Learned estimates of DFT results for real and hypothetical materials

compound; symmetry; system; functional; remark; M_tot(with vacancy) − M_tot(pristine) [Bohr magnetons]
Tm₂Sc₄O₉; #165; neutral vacant oxygen site (Va_O); ML-HSE06; 4f moments left out; 0.00
Si₅MoN₆; #12; neutral vacant nitrogen site (Va_N); ML-r2SCAN; -; 0.25
Ba₃PtSn₃; #44; neutral vacant tin site (Va_Sn); ML-r2SCAN; -; 0.00
Sr₄Ca₃; #71; neutral vacant strontium site (Va_Sr); ML-r2SCAN; -; 0.02